Approximate values from a learned model for possibly hypothetical materials

With ML-DFT (r2SCAN), we obtain for Li8Cu4BiSbP2 (space group P1) (at 300 K) a κ_lat without phonon-isotope scattering of 1.45 W m⁻¹ K⁻¹.
Calculations on tetragonal Ta2Si (space group No. 140) with ML-DFT (r2SCAN) yield an average linear thermal expansivity at room temperature of 5.6 ppm/K.
With ML-r2SCAN with hybrid band edges, we obtain for the a-CrO1.29N0.14/4H-SiC heterojunction (remark: a learned potential made the glass; this method failed a lab check) a conduction band discontinuity (barrier for electrons) of 0.04 eV.
With ML-r2SCAN+rVV10, we obtain for Ni(001) in contact with La2SiO5(100) (remark: this method failed a lab check) a work of separation of 1.38 J m-2.
With ML-DFT (r2SCAN), we obtain for triclinic W6Mo2FeNb2 (space group No. 2) an estimated band gap of 0.00 eV.
With ML-r2SCAN+rVV10, we obtain for Pd(001) in contact with TaSi2(11−21) (remark: this method failed a lab check) a work of separation of 4.67 J m-2.
Calculations on the (11-20) rhombohedral In4ZnP4S surface (space group No. 160) with ML-r2SCAN+rVV10 yield an ionization potential (IP) of 5.44 eV.
Calculations on cubic RhNiSm2 (space group No. 221) with ML-DFT (r2SCAN) (remark: 4f levels left out) yield an estimated band gap of 0.00 eV.
With ML-r2SCAN with HSE06 band edges, we obtain for the N(O) defect in orthorhombic CsPOS2 (space group No. 71) (remark: further charges may be stable) a (0/1-) thermodynamic transition level above the valence band edge of 1.66 eV.
With ML-r2SCAN+rVV10, we obtain for Ni(001) in contact with NaCl(110) (remark: this method failed a lab check) a work of separation of 0.74 J m-2.
Calculations on amorphous Si46Se54 with ML-r2SCAN+D3 (remark: a learned potential made the glass) yield an energy of formation of -0.30 eV per atom.
With ML-HSEsol, we obtain for CaLa2S4 (space group Fd-3m) an estimated band gap of 3.57 eV.
With ML-DFT (r2SCAN), we obtain for amorphous 46.5ZnO-16.3Ga2O3-19.8SnO2-17.4WO3 (mol%) (remark: a learned potential made the glass) a dielectric constant κ (static) of 13.3.
With ML-r2SCAN+D3, we obtain for amorphous As32Si13S9Se46 (remark: a learned potential made the glass) an estimated energy gap excluding band tails of 1.91 eV.
With ML-r2SCAN+rVV10, we obtain for cubic YMg(100) on top of rhombohedral ZnPdF6(01-12) (remark: this method failed a lab check) a work of separation of 6.87 J m-2.
With ML-r2SCAN+rVV10, we obtain for the (331) cubic In2RhLi surface (space group No. 225) an E_vac − EF of 3.97 eV.
Calculations on interstitial H in CuInSe2 (space group I-42d) with ML-hybrid DFT (HSE06) (remark: further charges may be stable) yield a (1+/0) thermodynamic transition level above the valence band edge of 0.80 eV.
Calculations on the H(i) defect in orthorhombic Sc2SrSe4 (space group No. 62) with an ML model of the study of a defect (r2SCAN+rVV10, against HSE06's band edges) (remark: further charges may be stable) yield an energy of formation of the defect with the Fermi energy at the gap centre, in the growth limit that favours it of 1.75 eV.
Calculations on Rh4N11 (space group P-1) with ML-DFT (r2SCAN) yield an estimated band gap of 0.00 eV.
With ML-DFT (r2SCAN), we obtain for orthorhombic GaRhRuY2 (space group No. 44) a bulk modulus of 116 GPa.
With ML-r2SCAN+rVV10, we obtain for Li8Ba3Ca3Si4N12 (space group C2) an estimated band gap of 2.43 eV.
Calculations on amorphous 71.5SnO2-11.7In2O3-16.8HfO2 (mol%) with ML-DFT (r2SCAN) (remark: a learned potential made the glass) yield a dielectric constant κ (static) of 15.6.
Calculations on the (02-21) rhombohedral Zn3Ge5Pt4O6N10 surface (space group No. 160) with ML-DFT (r2SCAN) yield an ionization potential (IP) of 5.63 eV.
Calculations on a crystalline AgNi gate on a-HfO2 with ML-DFT (r2SCAN) (remark: a learned potential made the glass; this method failed a lab check) yield a Φm,eff of 4.41 eV.